Machine-learning estimates, not calculations

A complex of a substitutional F impurity at the O site and an interstitial Cu atom (F_O–Cu_i) in monoclinic HfO2 (P2_1/c, No. 14) was studied in ML-HSE06 (remark: shallow levels aren't counted), where its transition level above valence band (+2/0) equals 4.49 eV.
Within ML-estimated HSE06, As on O's site next to N on O's site in alpha-Al2O3 (R-3c) (remark: shallow levels aren't counted) is found to have a transition level above valence band (+4/+3) of 1.3 eV.
B on C's site next to interstitial N in 4H-SiC (P63mc) was studied in estimated HSE06 (remark: shallow levels aren't counted), where its transition level above valence band (+2/+1) equals 0.99 eV.